Formula & Space group & Case & Functional & Remark & Result \\
\hline
Y(0001) on Ti2N(111) (anti-rutile structure) & - & - & ML-r²SCAN+rVV10 & this method failed a lab check & interface separation energy 2.52 J/m² \\
Nb & Im-3m & dilute Si solute & ML-DFT-r2SCAN & - & enthalpy of dissolution of the solute from its elemental form -1.10 eV \\
orthorhombic Co$_{2}$Si(001) deposited on rhombohedral CaCO$_{3}$(10$\bar{1}$1) & - & - & ML-r²SCAN+rVV10 with HSE06 band edges & this method failed a lab check & φ$_{Bn}$ 3.52 eV \\
CGe$_{3}$Ho$_{5}$ & P6$_{3}$/mcm, No. 193 & - & ML-DFT-r2SCAN & 4f levels left out & estimated VBM–CBM gap 0.00 eV \\
K$_{0.5}$Na$_{0.5}$TaO$_{3}$/CaSnO$_{3}$ heterojunction, strained to NdGaO$_{3}$ (001) & - & - & an ML model of a dielectric-dependent hybrid with spin–orbit coupling & this method failed a lab check & VBO (first layer − the second layer) 0.49 eV \\
P-3m1 Sc2C(0001) on I-42d CuAlSe2(110) & - & - & ML-r²SCAN+rVV10 & this method failed a lab check & work of separation per unit area 2.22 J/m² \\
K$_{2}$NiTe$_{2}$ & Immm, No. 71 & $\mathrm{V_{K}}$ & ML-r²SCAN with HSE06 band edges & further charges may be stable & charge-state transition level (−/0) referenced to the VBM 0.39 eV \\
Ga$_{2}$Se$_{6}$SiSr & P$\bar{3}$m1, No. 164 & - & ML-r²SCANh & - & ε(0) 11.0 \\
BaNd2NiO5 & P4/mbm & neutral O vacancy, O-rich & ML-DFT-r2SCAN & - & energy of formation 5.04 eV \\
OSn2 & P6222 & - & ML-DFT-HSE06 & - & formation energy -0.66 eV per atom \\
Ca$_{5}$O$_{6}$Sr & C2/m, No. 12 & - & ML-r²SCAN+rVV10 & - & estimated VBM–CBM gap 4.07 eV \\
AgMg(110) on SrF2(111) (fluorite structure) & - & - & ML-r²SCAN+rVV10 & this method failed a lab check & interface separation energy 0.51 J/m² \\
KTaO$_{3}$/LaGa$_{0.25}$Sc$_{0.75}$O$_{3}$ heterojunction, strained to NdScO$_{3}$ (001) & - & - & an ML model of a dielectric-dependent hybrid with spin–orbit coupling & this method failed a lab check & VBO (first layer − the second layer) -0.02 eV \\
a-PrO$_{1.29}$N$_{0.14}$/4H-SiC interface & - & - & ML-r²SCAN with hybrid band edges & a learned potential made the glass; this method failed a lab check; 4f levels left out & conduction band offset (CBO, the insulator minus the semiconductor) -0.24 eV \\
PS$_{4}$Sr & P$\bar{4}$m2, No. 115 & temperature: 300 & ML-r²SCAN+rVV10 & - & lattice contribution to the thermal conductivity at room temperature (directional average, single isotope per element, r2SCAN + BTE) 1.03 W/mK \\
Ti3Y on amorphous HfSiO4 & - & - & ML-DFT-r2SCAN & a learned potential made the glass; this method failed a lab check & effective work function 3.72 eV \\
Ca3Sb on amorphous ZrO2 & - & - & ML-DFT-r2SCAN & a learned potential made the glass; this method failed a lab check & effective work function 3.50 eV \\
Rh$_{3}$Te$_{2}$/diamond(110) stack & - & - & ML-r²SCAN with HSE06 band edges & this method failed a lab check & φ$_{Bn}$ 4.11 eV \\
In$_{0.125}$Ga$_{0.875}$As$_{0.1875}$Sb$_{0.8125}$/CdS$_{0.875}$Te$_{0.125}$ heterojunction, strained to ZnTe (110) & - & - & ML-HSE06 with spin–orbit coupling & this method failed a lab check & CBO (second layer − the first layer) -0.40 eV \\
As$_{2}$Ga$_{14}$P$_{3}$Sb$_{9}$ & R3, No. 146 & - & ML-G0W0 with spin-orbit coupling & - & estimated VBM–CBM gap 0.81 eV \\
Ag$_{3}$Al$_{10}$GaO$_{18}$ & C2/m, No. 12 & - & ML-r²SCAN, averaged at 300 K, over all directions & - & average effective mass of holes 5.1 mₑ \\
Bi$_{3}$GdO$_{6}$ & P2/c, No. 13 & - & ML-r²SCAN, quasi-harmonic to first order & - & average linear CTE at room temperature (r2SCAN) 8.7 ppm/°C \\
amorphous SiO$_{2}$–HfO$_{2}$ dielectric stack incorporating an interlayer of molybdenum oxide & - & - & ML-DFT-r2SCAN & a learned potential made the glass; this method failed a lab check; the HfO2 is largely crystalline & ΔVt -0.245 V \\
IrO$_{7}$Sr$_{3}$Ti & I4mm, No. 107 & - & ML-DFT-r2SCAN & - & formation energy -2.72 eV per atom \\